Estimates, from a fitted model

# ML-estimated Young's modulus [GPa]; ML-estimated heat conductivity [W/(m K)]; ML-estimated volume per atom [Å³/atom]
SbC2N10H3, 21.1, 2.1, 12.64
BaCuSb, 76, 2.6, 28.8
Sc0.6Yb1.4Si2O7, 196, 3.9, 12.23
GdGa1.5P0.5, 134, 10, 20.1
Gd2Re2Te3S7, 52, 3.5, 23.7
Sn0.07Ir0.93O2, 253, 71, 10.76
TiCoBi, 159, 14, 18.01
P4/mbm Ge(NbW)2, 304, 14, 16.20
Hf0.2Ti0.8, 116, 17, 18.56
ZnNiS2, 85, 4.5, 16.87
ReP3, 298, 18, 15.23
Pb0.9Mg0.1Se, 65, 1.0, 28.2
Ge4Ni9, 152, 18, 11.65
O0.8Ni0.2, 70, 10, 11.57
Nb8.7Co4.3, 180, 15, 15.49
Tl2S12Mo3, 26.3, 1.4, 24.3
CuAg2O2, 46.8, 2.2, 13.79
Sr2BeZnSn2Te8, 37.9, 0.61, 32.6
K2NaInN2, 59, 2.3, 18.96
TiVCo, 184, 16, 13.56
NaCr2, 66, 15, 18.01
Li6Mo3As8, 76, 4.0, 18.05
V4Mg9Cl2S18, 56, 1.5, 21.1
Al0.68F0.12Co6.32W0.88, 258, 17, 11.57